Compound	Symmetry	Case	Functional	Result
Ba3In2P4	C2/c	at 300 K	ML-r²SCAN	four phonon percent of heat carrying phonons scattering 9.1
ZrBiS$_{4}$	C2/m, No. 12	-	ML-r2SCAN+rVV10	absorption of a small sphere in water (700 to 1350 nm) 5.08 μm²/μm³
MnCu$_{4}$Ge$_{6}$Mo$_{7}$	Imm2, No. 44	-	ML-r2SCAN+rVV10	interband ε2 (0.5 eV) 46
ScRuB$_{4}$	Immm, No. 71	-	ML-r²SCAN	longitudinal sound speed 9.44 km/s